Estimates for ideal, clean interfaces

According to estimated r2SCAN+rVV10, Li3P(0001) (P63/mmc) with a Nb3Ge(100) (Pm-3n) overlayer (remark: this method failed a lab check: work of separation) has a W_sep of 1.76 J m-2. At the estimated r2SCAN+rVV10 level, Im-3m W(111) on P6/mmm VB2(10-11) shows a W_sep of 4.4 J m-2. At the estimated r2SCAN+rVV10 level, Au2O3(110) (Fdd2) with a Ni3S2(10-11) (R32) overlayer (remark: this method failed a lab check: work of separation) shows a W_sep of 2.33 J m-2. At the estimated r2SCAN+rVV10 level, InGaP2(112) (P-4m2) [zincblende (110)] with a PdS2(001) (Pbca) overlayer shows a W_sep of 0.29 J m-2. According to estimated r2SCAN+rVV10, TiNb3O6(10-11) (R-3) with a Ga2Se3(010) (Cc) overlayer has a W_sep of 0.96 J m-2. At the estimated r2SCAN+rVV10 level, ScPt3(100) (Pm-3m) with a Cu(111) (Fm-3m) overlayer shows a W_sep of 3.66 J m-2. At the estimated r2SCAN+rVV10 level, Ni3Se2(11-20) (R32) with an ErSb(100) (Fm-3m) overlayer shows a W_sep of 2 J m-2. At the estimated r2SCAN+rVV10 level, Pd(001) on SiC(11−20) (4H structure) (remark: this method failed its lab check) shows a W_sep of 3.55 J m-2. According to estimated r2SCAN+rVV10, MnO2(100) (P42/mnm) with a Si(100) (Fd-3m) overlayer has a W_sep of 2.97 J m-2. According to estimated r2SCAN+rVV10, P63/mmc AuSn(10-10) on Pm-3m VTc(111) has a W_sep of 3.07 J m-2. At the estimated r2SCAN+rVV10 level, Fm-3m PaN(111) on 6H SiC(0001)B (remark: this method failed a lab check: work of separation) shows a W_sep of 4.69 J m-2. At the estimated r2SCAN+rVV10 level, KLaTe2(10-14) (R-3m) with a V3Si(110) (Pm-3n) overlayer (remark: this method failed a lab check: work of separation) shows a W_sep of 1.34 J m-2. According to estimated r2SCAN+rVV10, RbN3(001) (I4/mcm) with a Nb3B2(100) (P4/mbm) overlayer (remark: this method failed a lab check: work of separation) has a W_sep of 1.96 J m-2. According to estimated r2SCAN+rVV10, Cmcm Ta3N5(001) on Pbcn MgNb2O6(100) has a W_sep of 2 J m-2. According to estimated r2SCAN+rVV10, V3Sb(110) (Pm-3n) with a Ti2Se(100) (Pnnm) overlayer has a W_sep of 4.28 J m-2. At the estimated r2SCAN+rVV10 level, Te(10-10) (P3121) with a NbB(010) (Cmcm) overlayer (remark: this method failed a lab check: work of separation) shows a W_sep of 3.11 J m-2. According to estimated r2SCAN+rVV10, Co2AlSi2(11-20) (P-3m1) with a Pt(100) (Fm-3m) overlayer has a W_sep of 4.64 J m-2. According to estimated r2SCAN+rVV10, Co2MnSi(111) (Fm-3m) with a LaCd(100) (Pm-3m) overlayer has a W_sep of 3.43 J m-2. According to estimated r2SCAN+rVV10, SrPd2(111) (Fd-3m) with a PdTe2(0001) (P-3m1) overlayer has a W_sep of 1.71 J m-2. According to estimated r2SCAN+rVV10, Fm-3m YSe(100) on R-3m MoB2(10-11) has a W_sep of 2.45 J m-2. At the estimated r2SCAN+rVV10 level, Ti2InN(0001) (P63/mmc) with a V6C5(0001) (P3112) overlayer shows a W_sep of 6.18 J m-2. At the estimated r2SCAN+rVV10 level, HfO2(001) (P42/nmc) with a ZrSi(010) (Cmcm) overlayer (remark: this method failed a lab check: work of separation) shows a W_sep of 1.03 J m-2. At the estimated r2SCAN+rVV10 level, Ni(100) (Fm-3m) with a Ti6O(0001) (P-31c) overlayer shows a W_sep of 5.53 J m-2. According to estimated r2SCAN+rVV10, Li(111) (Im-3m) with a Cu(111) (Fm-3m) overlayer has a W_sep of 1.97 J m-2.